# Estimates from a network trained on simulations for known or invented materials (not calculations)

ML-r2SCAN+rVV10 shifted to the HSE06 gap gives hexagonal F₂Pb in P6₃mc an ideal solar cell efficiency for a 0.5 μm thick absorber with direct absorption only of 0.1 %.

ML-r2SCAN shifted to the HSE06 gap gives monoclinic B₂O₄Sr in C2 an ideal solar cell efficiency for a 0.5 μm thick absorber with direct absorption only of 0.0 %.

ML-r2SCAN+rVV10 shifted to the HSE06 gap gives trigonal Hf₂O₆SrV₂ in P3̄ an ideal solar cell efficiency for a 0.5 μm thick absorber with direct absorption only of 16.6 %.

ML-r2SCAN+U shifted to the HSE06 gap predicts that monoclinic As₂O₈TeYb₂ in C2/c has an ideal solar cell efficiency for a 0.5 μm thick absorber with direct absorption only of 11.0 %.

ML-r2SCAN+rVV10 shifted to the HSE06 gap predicts that monoclinic Bi₂Se₄V in C2/m has an ideal solar cell efficiency for a 0.5 μm thick absorber with direct absorption only of 25.9 %.

ML-r2SCAN shifted to the HSE06 gap predicts that tetragonal Ba₂CuO₇Si₂ in P4̄2₁m has an ideal solar cell efficiency for a 0.5 μm thick absorber with direct absorption only of 0.4 %.

ML-r2SCAN shifted to the HSE06 gap predicts that monoclinic B₁₀Cs₂K₂O₁₇ in C2/c has an ideal solar cell efficiency for a 0.5 μm thick absorber with direct absorption only of 0.0 %.

ML-r2SCAN+rVV10 shifted to the HSE06 gap predicts that C7H13BrOPdS in P-1 has an ideal solar cell efficiency for a 0.5 μm thick absorber with direct absorption only of 1.1 %.

ML-r2SCAN shifted to the HSE06 gap+SOC gives tetragonal HgI₄Li₂ in I4̄2m an ideal solar cell efficiency for a 0.5 μm thick absorber with direct absorption only of 9.6 %.

ML-r2SCAN+rVV10 shifted to the HSE06 gap gives monoclinic Br₆K₂Pu in P2₁/c an ideal solar cell efficiency for a 0.5 μm thick absorber with direct absorption only of 13.0 %.

ML-r2SCAN+rVV10 shifted to the HSE06 gap gives HfZr2O7 in Cmcm an ideal solar cell efficiency for a 0.5 μm thick absorber with direct absorption only of 0.2 %.

ML-r2SCAN+U+rVV10 shifted to the HSE06 gap gives monoclinic Br₂₀Ce₂Ge₂Rb₇V in P2₁/c an ideal solar cell efficiency for a 0.5 μm thick absorber with direct absorption only of 1.7 %.

ML-r2SCAN+rVV10 shifted to the HSE06 gap predicts that triclinic C₁₁H₉PuP₂O₇ in P1̄ has an ideal solar cell efficiency for a 0.5 μm thick absorber with direct absorption only of 0.8 %.

ML-r2SCAN+rVV10 shifted to the HSE06 gap gives trigonal BaSe₆UZr in P3̄1c an ideal solar cell efficiency for a 0.5 μm thick absorber with direct absorption only of 21.9 %.

ML-r2SCAN shifted to the HSE06 gap predicts that trigonal AgAlCs₂Sb₂ in P3₁ has an ideal solar cell efficiency for a 0.5 μm thick absorber with direct absorption only of 24.2 %.

ML-r2SCAN+U shifted to the HSE06 gap gives Rb3Cr2FeOs6O24 in P-3 an ideal solar cell efficiency for a 0.5 μm thick absorber with direct absorption only of 26.1 %.